ML estimates:

Br on Se's site in CaBi2Se4 (R-3m) was studied in ML-HSE (remark: further charges may be stable), where its (+/0) thermodynamic transition level above the valence band edge equals 1.30 eV. Within ML-HSE06 with spin–orbit coupling, an In0.875Ga0.125As0.4375P0.5625/In0.0625Ga0.9375As0.75P0.25 heterostructure grown on GaAs0.75Sb0.25(001) (remark: this method failed a lab check) is found to have a CBO (In0.0625Ga0.9375As0.75P0.25 relative to In0.875Ga0.125As0.4375P0.5625) of 0.27 eV. Within ML-HSE06 with spin–orbit coupling, Si0.0625Ge0.9375/Si on Si0.6875Ge0.3125(001) (remark: this method failed a lab check) is found to have a VBO (Si0.0625Ge0.9375 relative to Si) of 0.83 eV. the trigonal PtSe2(0001)/hexagonal Si3N4(0001) interface, lattice match 2 was studied in ML-r2SCAN+rVV10 with HSE06 band edges (remark: this method failed a lab check), where its n-type barrier height equals 4.98 eV. Within ML-r²SCAN, a TiPt3 contact to 4H-SiC(0001) is found to have an interfacial energy γ of 0.97 J m⁻². triclinic Zr6Sc4TaMoN12 (P1) was studied in ML-r²SCAN, where its predicted band gap Eg equals 0.00 eV. Within ML-r²SCAN, trigonal AgZrTi2S6 (P-31m) is found to have an incompressibility of 51.4 GPa. Au and Zn on each other's sites in tetragonal ZnAu (P4/mmm) (charge: 0) was studied in ML-r²SCAN, where its energy cost of swapping two nearby atoms equals 0.32 eV. amorphous As36Ga17Se41S6 was studied in ML-HSE (remark: a learned potential made the glass), where its predicted gap without tail states equals 2.03 eV. double perovskite Ca2MnWO6 was studied in ML-r2SCAN+U+rVV10, with HSE06's ε∞, where its static k value equals 23.7. orthorhombic Sc2RuCuGa4 (Amm2) was studied in ML-r²SCAN, where its shear modulus equals 53 GPa. triclinic Si2HoSe4 (P-1) was studied in ML-r²SCAN (remark: 4f levels left out), where its predicted band gap Eg equals 1.79 eV. Within ML-GGA-PBEsol, PtAlS (P213) is found to have a shear modulus of 39.6 GPa. Within ML-r2SCAN+rVV10, GeTeSe (P3m1) is found to have an incompressibility of 35.6 GPa. Within ML-r2SCAN+rVV10, the (0001) surface of PdAg (R-3m) is found to have a surface energy of 1.59 J m⁻². Within ML-r²SCAN, the (101) surface of S2CuZn3Ga2 (Fmmm) is found to have a surface energy of 0.46 J m⁻². Within ML-r²SCAN, orthorhombic Mg3AuSn (Pmma) is found to have a predicted band gap Eg of 0.00 eV. Within ML-r2SCAN+rVV10 with HSE06 band edges, P4/mmm TiAl(110) on P21/c As2S3(010) (remark: this method failed a lab check) is found to have an n-type barrier height of 1.52 eV. A neutral calcium vacancy defect (Vac_Ca) in orthorhombic CaAu (Cmcm) (under calcium-rich conditions) was studied in ML-r²SCAN, where its formation enthalpy equals 2.37 eV. Within ML-r2SCAN+rVV10, Ti(0001) on Ta2Si(112) (CuAl2 structure) (remark: this method failed a lab check) is found to have an interfacial work of separation of 4.48 J m⁻². Within ML-r2SCAN+rVV10, monoclinic C8H12MnAs10O2 (Cc) is found to have an average electron effective mass of 3.4 m_0. A neutral sodium vacancy defect (Vac_Na) in triclinic Na2Ca4O5(OH)4·H2O (P-1) (under sodium-rich conditions) was studied in ML-r²SCAN, where its formation enthalpy equals 3.55 eV. Within ML-r2SCAN+rVV10, tetragonal ZrSiSe(001) on a cubic GeTe(110) substrate (remark: this method failed a lab check) is found to have an interfacial work of separation of 0.31 J m⁻². tetragonal ZrNbCu12Bi2 (P-4) was studied in ML-r²SCAN, where its formation energy from the elements equals 0.04 eV/atom.